Approximate values from a learned model for materials that may not exist (not calculations).

Ag₅Ni₃CuTaMg₄ (space group P4/mmm, tetragonal) was studied in ML-DFT (r2SCAN), where its lowest plasma frequency equals 4.2 eV.
Ta4HfPt (space group P4/mcc) was studied in ML-DFT (r2SCAN), where its lowest plasma frequency equals 2.7 eV.
Within ML-DFT (r2SCAN), Sn2GaZn9 (space group P4/mmm) is found to have a lowest plasma frequency of 8.2 eV.
GeMnIr₄Ga₂ (space group P4/mmm, tetragonal) was studied in ML-DFT (r2SCAN), where its lowest plasma frequency equals 3.6 eV.
Within ML-r2SCAN+rVV10, Ba4Pt (space group Cmce) is found to have a lowest plasma frequency of 1.5 eV.
GaY₄AsSe₂ (space group P2/m, monoclinic) was studied in ML-DFT (r2SCAN), where its lowest plasma frequency equals 2.1 eV.
Within ML-DFT (r2SCAN), AgTa₂Y (space group I4/mmm, tetragonal) is found to have a lowest plasma frequency of 3.2 eV.
Within ML-DFT (r2SCAN), VTiSi (space group Pnma, orthorhombic) is found to have a lowest plasma frequency of 2.4 eV.
Pd₁₂NiGa₄Sc₄ (space group Pnma, orthorhombic) was studied in ML-DFT (r2SCAN), where its lowest plasma frequency equals 2.1 eV.
La3Y3HfNi2Pb3 (space group P2/m) was studied in ML-DFT (r2SCAN), where its lowest plasma frequency equals 1.5 eV.
Within ML-DFT (r2SCAN), Au₂Ni₂Y₅ (space group Cmce, orthorhombic) is found to have a lowest plasma frequency of 2.0 eV.
Y₃Bi₄S₈ (space group C2/m, monoclinic) was studied in ML-r2SCAN+rVV10, where its lowest plasma frequency equals 0.8 eV.
AgPd₂Ga₇ (space group P3m1, trigonal) was studied in ML-DFT (r2SCAN), where its lowest plasma frequency equals 5.7 eV.
Within ML-DFT (r2SCAN), Ga₂Mn₃TiN₂ (space group P3m1, trigonal) is found to have a lowest plasma frequency of 1.5 eV.
Ca2RhIn3 (space group P63/mmc) was studied in ML-DFT (r2SCAN), where its lowest plasma frequency equals 3.6 eV.
Zn₈Nb₃Sc (space group P3m1, trigonal) was studied in ML-DFT (r2SCAN), where its lowest plasma frequency equals 2.1 eV.
Zn₂ZrMg₆Hf (space group F222, orthorhombic) was studied in ML-DFT (r2SCAN), where its lowest plasma frequency equals 3.0 eV.
Within ML-DFT (r2SCAN), Bi₂NiCu₃Lu₆Sb₄O₂₄ (space group I4mm, tetragonal) is found to have a lowest plasma frequency of 0.0 eV.
Within ML-DFT (r2SCAN), HfPt9 (space group C2/m) is found to have a lowest plasma frequency of 3.9 eV.
Within ML-DFT (r2SCAN), TaAl7In16Ag48 (space group P-31m) is found to have a lowest plasma frequency of 4.2 eV.
Within ML-DFT (r2SCAN), Cu₂Ca₃Ge₄ (space group C2/m, monoclinic) is found to have a lowest plasma frequency of 2.3 eV.
AgCu₃C₄S₁₂ (space group R32, rhombohedral) was studied in ML-r2SCAN+U, where its lowest plasma frequency equals 0.7 eV.
CuHfSi (space group P6₃mc, hexagonal) was studied in ML-DFT (r2SCAN), where its lowest plasma frequency equals 3.3 eV.
Within ML-r2SCAN+rVV10, Lu₄SbAs₂Te (space group P2/m, monoclinic) is found to have a lowest plasma frequency of 3.5 eV.
Au₂Cu₁₄Y₂₁La₃ (space group C2, monoclinic) was studied in ML-DFT (r2SCAN), where its lowest plasma frequency equals 1.5 eV.
Ba₂CuPd₄Ca (space group R3̄m, rhombohedral) was studied in ML-DFT (r2SCAN), where its lowest plasma frequency equals 2.7 eV.
Zr2PTe2 (space group R-3m) was studied in ML-DFT (r2SCAN), where its lowest plasma frequency equals 1.7 eV.
Within ML-r2SCAN+rVV10, Re₂Ga₂Y (space group Cmcm, orthorhombic) is found to have a lowest plasma frequency of 2.5 eV.
LiZrVGe2 (space group P-62m) was studied in ML-DFT (r2SCAN), where its lowest plasma frequency equals 1.0 eV.
HfAl14Ga19Ag2 (space group P-3) was studied in ML-DFT (r2SCAN), where its lowest plasma frequency equals 4.2 eV.
Within ML-DFT (r2SCAN), AuPd₃In₅Zn₃Ba₂ (space group Pm, monoclinic) is found to have a lowest plasma frequency of 3.0 eV.
La5Ti5Sn6 (space group P-6m2) was studied in ML-DFT (r2SCAN), where its lowest plasma frequency equals 1.0 eV.